Machine-learning estimates, not calculations

Pm-3m RuAl(100) on Pn-3m SiC2N4(100) | estimated r2SCAN+rVV10 (remark: this method failed a lab check: work of separation) | work of separation: 2.65 J/m²
Fm-3m Pd(100) on Cmcm SrSn(111) | estimated r2SCAN+rVV10 | work of separation: 2.82 J/m²
I4/mmm TiH2(101) on R-3m CuRhO2(10-14) | estimated r2SCAN+rVV10 (remark: this method failed a lab check: work of separation) | work of separation: 2.94 J/m²
cubic YZn (111)/SiC (110) [F-43m] | estimated r2SCAN+rVV10 (remark: this method failed a lab check: work of separation) | work of separation: 2.99 J/m²
Ce(111) on LaAlO3(10−10) (rhombohedral perovskite structure) | estimated r2SCAN+rVV10 (remark: this method failed a lab check: a work of adhesion's change between two substrates) | work of separation: 1.95 J/m²
AgMg(110) on LiGaO2(100) (β-NaFeO2 structure) | estimated r2SCAN+rVV10 (remark: this method failed a lab check: a work of adhesion's change between two substrates) | work of separation: 1.73 J/m²
orthorhombic KAuO₂ (010)/tetragonal ZnGeAs₂ (101) | estimated r2SCAN+rVV10 | work of separation: 0.33 J/m²
orthorhombic Ag₅SbS₄ (010)/rhombohedral RbLaS₂ (0001) | estimated r2SCAN+rVV10 | work of separation: 0.24 J/m²